Surrogate-model predictions

We ran estimated HSE06 on Mo migration by the interstitial mechanism in SnO2 (P42/mnm) (rutile, charge +6) and found that its migration enthalpy is 1.33 eV.
We ran surrogate HSE06 on a single N interstitial and In occupying one Si site side by side in 4H-SiC (remark: shallow levels aren't counted) and found that its thermodynamic -1/-2 level above the valence band is 2.58 eV.
We ran ML-estimated HSE06 on the Ca-on-Ga substitution immediately neighbouring I on the N sublattice in α-GaN (remark: shallow levels aren't counted) and found that its thermodynamic charge transition level (+2/+1) from the valence band is 0.13 eV.
When a nearest-neighbor pair of a Lu_Si substitution and In in place of one Si atom in diamond cubic Si (Fd-3m) is calculated with ML-estimated HSE06 (remark: shallow levels aren't counted), the thermodynamic charge transition level (0/-1) from the valence band is 1 eV.
When C on Ge's site next to Na on Ge's site in quartz-type GeO2 is calculated with surrogate HSE06 (remark: shallow levels aren't counted), the (+1/0) level measured from the valence band maximum is 1.47 eV.
When the S_O-F_i complex in cuprite (Cu2O) is calculated with surrogate HSE06 (remark: shallow levels aren't counted), the CBM-referenced depth of ε(0/-1) is 1.13 eV.
When migration of interstitial Bi in BN (F-43m) (zinc-blende, charge +1) is calculated with surrogate r2SCAN, the migration energy is 2.67 eV.
We ran surrogate HSE06 on N on O's site next to P on La's site in hexagonal La2O3 (remark: shallow levels aren't counted) and found that its ε(+1/-1) above the valence band maximum is 3.9 eV.
When a single N atom replacing O and a single Re atom replacing Zr on neighbouring sites in HfZrO4 (Pc) (an ordered alloy) is calculated with ML-HSE06 (remark: shallow levels aren't counted), the +8/+6 level below the conduction band minimum is 4.83 eV.
When the 1NN complex of substitutional Mo on the Zn site with the Y-on-Zn substitution in wurtzite ZnO is calculated with ML-HSE06, the binding energy for Mo_Zn(+2) + Y_Zn(+1) → Mo_Zn–Y_Zn(+3) is -0.82 eV.
When one H atom in an interstitial position paired with Ag at a site normally held by Sc at nearest-neighbour distance in cubic Sc2O3 is calculated with estimated HSE06, the binding energy, neutral complex from neutral partners is 4.8 eV.
We ran ML-predicted r2SCAN on Ti migration by the interstitial mechanism in Si2N2O (Cmc21) (orthorhombic, charge +4) and found that its diffusion barrier is 1.18 eV.
When an As_Ga substitution next to Cl replacing a Sb atom in zinc-blende GaSb is calculated with surrogate HSE06 (remark: shallow levels aren't counted), the transition level above valence band (+1/0) is 0.42 eV.
We ran surrogate HSE06 on one Na atom in place of a host Ga atom with the Li-on-Ga substitution as its nearest neighbour in monoclinic Ga2O3 (remark: shallow levels aren't counted) and found that its transition level above valence band (0/-1) is 1.61 eV.
We ran ML-predicted HSE06 on a sodium interstitial beside a nitrogen atom occupying an oxygen site in monoclinic HfO2 (remark: shallow levels aren't counted) and found that its (0/-2) level measured from the valence band maximum is 5.68 eV.
When a complex of La in place of one Zr atom and P in place of one O atom in monoclinic ZrO2 is calculated with ML-predicted HSE06, the binding energy associated with La_Zr(-1) + P_O(+3) → La_Zr–P_O(+2) is 1.14 eV.
When vacancy-assisted Nb on Al sites (with V_Al) carrying total charge -2 in α-Al2O3 is calculated with ML-predicted r2SCAN, the energy barrier for diffusion (excluding formation) is 2.63 eV.
When the Mo_Al substitutional defect adjacent to the As_N substitutional defect in wurtzite AlN (P63mc) is calculated with surrogate HSE06 (remark: shallow levels aren't counted), the ε(+1/0) above the valence band maximum is 3.4 eV.
We ran surrogate HSE06 on a vacancy of O next to a vacancy of O in hafnon, HfSiO4 (remark: shallow levels aren't counted) and found that its ε(-2/-3) − E_V is 6.59 eV.
We ran surrogate HSE06 on the nearest-neighbour pair of a single Sc atom replacing B and a single Cl atom replacing As in zinc-blende BAs and found that its neutral-state association energy is 1.07 eV.
When interstitial Pd in charge state +1 in ZrSiO4 (zircon-type) is calculated with ML-r2SCAN, the activation energy for migration is 0.38 eV.
When a complex of substitutional sodium on the titanium sublattice and a N_i interstitial in rutile TiO2 is calculated with ML-HSE06, the binding energy of the neutral pair is 3.16 eV.
We ran ML-predicted HSE06 on interstitial Li next to interstitial Ni in bixbyite Y2O3 and found that its association energy for Li_i(0) + Ni_i(-1) → Li_i–Ni_i(-1) is 0.62 eV.
When an empty N lattice site adjacent to a single Sr atom replacing Si in beta-Si3N4 is calculated with surrogate HSE06 (remark: shallow levels aren't counted), the +3/+2 level, VBM-referenced is 0.14 eV.